A machine-learned model estimated all of the following values to approximate the stated functional; they are not calculations or measurements. Some random noise has been added.

Density functional theory with ML-predicted DFT-HSE06 puts the overall cluster binding energy (all species neutral, positive when more stable than the fully separated parts) for the vacancy-dopant cluster SeTe3V in α-Ge at 8.8 eV.
Based on ML-predicted r²SCAN+rVV10, the interfacial work of separation (both surfaces relaxed, impurity retained by the one that binds it more strongly) for CaMoO₄(112) (scheelite structure) coated with Ag(111), with 7.1e14 atoms/cm² of F at the boundary (remark: this method failed a lab check: a work of adhesion's change between two substrates) is estimated at 1.05 J m-2.
For the bulk-to-interface transfer energy (dopant energy at the best interface site minus that in the semiconductor) for the RuZn₃ (relaxed from COD 7007706)/Si(100) heterointerface hosting the Ga-on-Si substitution (remark: an idealized interface), the ML-predicted DFT-r2SCAN value is -1.5 eV.
Turning to TiSi-terminated Ti₅Si₃(0001) (Mn5Si3 structure) covered first with B at 0.43 monolayer coverage and then with TiN(001) (remark: this method has passed no lab check, and failed one on pairs that react), the ML-predicted r²SCAN+rVV10 work of separation after relaxation amounts to 2.7 J m-2.
Going by ML-predicted DFT-r2SCAN, the relaxed separation work (lower of the values for leaving the impurity on the film or on the substrate) for the Au(111)/MoB(112) (α-MoB structure) stack with 9.5 atoms/nm² of N between the layers (remark: not checked against measurements) should be 0.5 J m-2.
Estimated complex binding energy (positive = bound) for neutral pair from neutral constituents for a defect pair of a Te-on-O substitution and an Y-on-Ge substitution (Te_{O}–Y_{Ge}) in tetragonal germania (ML-predicted DFT-HSE06): 1.16 eV.
